Machine-learning estimates, not calculations

[ML-predicted r2SCAN+rVV10] Pnma Ca3AsN(100) on P41212 SiO2(100): work of separation = 3.23 J/m²
[ML-predicted r2SCAN+rVV10] ZnSnF6(01-12)/Sr2B2O5(101) junction: work of separation = 0.58 J/m²
[ML-predicted r2SCAN+rVV10] Al(001) coating on Nb2C(0001) (anti-CdI2 structure) (remark: this method has passed no lab check, and failed one on pairs that react): work of separation = 4.3 J/m²
[ML-predicted r2SCAN+rVV10] Pnma BeAl2O4(100) on Pnma GdAlO3(110): work of separation = 3.02 J/m²
[ML-predicted r2SCAN+rVV10] LiAlSi(100)/RuP2(101) junction: work of separation = 2.63 J/m²
[ML-predicted r2SCAN+rVV10] NbP(101)/Ti3InN(110) junction: work of separation = 4.36 J/m²
[ML-predicted r2SCAN+rVV10] TiB2(0001)/rhombohedral LaAlO3(10-11) junction (remark: this method failed a lab check: work of separation): work of separation = 2.11 J/m²
[ML-predicted r2SCAN+rVV10] Mn2Au(001)/RuIn3(001) junction (remark: this method failed a lab check: work of separation): work of separation = 2.47 J/m²
[ML-predicted r2SCAN+rVV10] TiTc(100)/ThN(111) junction: work of separation = 4.49 J/m²
[ML-predicted r2SCAN+rVV10] TiB(001)/Ti(0001) junction: work of separation = 5.49 J/m²
[ML-predicted r2SCAN+rVV10] Fm-3m ErSb(100) on I-42d SiO2(001) (remark: this method failed a lab check: work of separation): work of separation = 1.52 J/m²
[ML-predicted r2SCAN+rVV10] TiIr3(100)/PtAl(100) junction: work of separation = 3.92 J/m²
[ML-predicted r2SCAN+rVV10] FeSn(0001)/TaSb2(001) junction: work of separation = 3.17 J/m²
[ML-predicted r2SCAN+rVV10] I4/mmm TaNi2(001) on Im-3m Fe(110): work of separation = 4.34 J/m²
[ML-predicted r2SCAN+rVV10] I4/mmm TiH2(112) on Fm-3m NaCl(110) (remark: this method failed a lab check: work of separation): work of separation = 0.7 J/m²
[ML-predicted r2SCAN+rVV10] CoGe(100)/Hf(0001) junction: work of separation = 4.29 J/m²
[ML-predicted r2SCAN+rVV10] 4H SiC(0001)A/NaI(100) junction: work of separation = 0.44 J/m²
[ML-predicted r2SCAN+rVV10] Mg(0001) coating on MoO3(100) (molybdite structure) (remark: this method failed a lab check: a work of adhesion's change between two substrates): work of separation = 3.06 J/m²
[ML-predicted r2SCAN+rVV10] ScPt3(110)/CuS2(110) junction: work of separation = 2.54 J/m²
[ML-predicted r2SCAN+rVV10] Pt(001) on K-ended KMgF3(001) (cubic perovskite structure) (remark: this method failed a lab check: a work of adhesion's change between two substrates): work of separation = 0.43 J/m²
[ML-predicted r2SCAN+rVV10] ScAs(100)/PbSb2O6(10-12) junction (remark: this method failed a lab check: work of separation): work of separation = 1.47 J/m²
[ML-predicted r2SCAN+rVV10] Li(110) coating on LaPO4(010) (monazite structure) (remark: this method failed a lab check: a work of adhesion's change between two substrates): work of separation = 0.81 J/m²
[ML-predicted r2SCAN+rVV10] Mo(110) coating on Ga-terminated Ti2GaC(0001) (211 MAX structure) (remark: this method has passed no lab check, and failed one on pairs that react): work of separation = 4.18 J/m²
[ML-predicted r2SCAN+rVV10] LaSb(100)/Ti5Al2C3(0001) junction: work of separation = 2.3 J/m²
[ML-predicted r2SCAN+rVV10] TmTl(110)/Ba4As2O(001) junction (remark: this method failed a lab check: work of separation): work of separation = 0.94 J/m²
[ML-predicted r2SCAN+rVV10] Sr3As4(110)/CuCrO2(1-102) junction: work of separation = 1.01 J/m²
[ML-predicted r2SCAN+rVV10] Ta(110) on Sr-ended SrHfO3(010) (orthorhombic perovskite structure) (remark: this method failed a lab check: a work of adhesion's change between two substrates): work of separation = 1.48 J/m²
[ML-predicted r2SCAN+rVV10] TiNiSn(100)/GaAs(110) junction: work of separation = 1.6 J/m²
[ML-predicted r2SCAN+rVV10] Fm-3m Pt(110) on R3m NiS(11-20): work of separation = 2.41 J/m²
[ML-predicted r2SCAN+rVV10] HfRu(110)/AgCd2GaS4(100) junction (remark: this method failed a lab check: work of separation): work of separation = 2.46 J/m²
[ML-predicted r2SCAN+rVV10] I4/mcm CuAl2(110) on Im-3m Ta(100): work of separation = 3.76 J/m²
[ML-predicted r2SCAN+rVV10] RuAl(110) coating on HfGeO4(112) (scheelite structure) (remark: this method failed a lab check: a work of adhesion's change between two substrates): work of separation = 2.23 J/m²